# Output of a DFT surrogate (not simulated directly)

When cubic Ac2O7Sn2 (No. 227) is calculated with ML-r²SCAN+U, the estimated least direct gap is 3.0 eV.
When trigonal Ba3O9Sm4 (No. 143) is calculated with ML-r²SCANh (remark: 4f levels left out), the estimated least direct gap is 4.6 eV.
When Sr4YBiTe4 (I4/m) is calculated with ML-DFT-r2SCAN, the estimated least direct gap is 1.2 eV.
When SrZr3CS5 (Cmc21) is calculated with ML-DFT-r2SCAN, the estimated least direct gap is 0.7 eV.
We ran ML-r²SCAN+rVV10 on monoclinic C8H13Br2PO4 (No. 4) and found that its estimated least direct gap is 4.3 eV.
When triclinic Ba6Cl2O12PtZr2 (No. 2) is calculated with ML-DFT-r2SCAN, the estimated least direct gap is 1.4 eV.
When K5Sc3F14 (P4/mnc) is calculated with ML-DFT-HSE06, the estimated least direct gap is 8.7 eV.
We ran ML-r²SCAN+rVV10 on CsRbMnCl4 (I212121) and found that its estimated least direct gap is 4.5 eV.
We ran ML-DFT-HSE06 on monoclinic CeN3V (No. 11) and found that its estimated least direct gap is 2.1 eV.
We ran ML-DFT-HSE06 on triclinic BiCoMnO6Sr (No. 1) and found that its estimated least direct gap is 2.3 eV.
When orthorhombic BeLiRbTe2 (No. 67) is calculated with ML-DFT-HSE06, the estimated least direct gap is 3.1 eV.
We ran ML-DFT-r2SCAN on Na3HfSc3O8 (P-1) and found that its estimated least direct gap is 4.8 eV.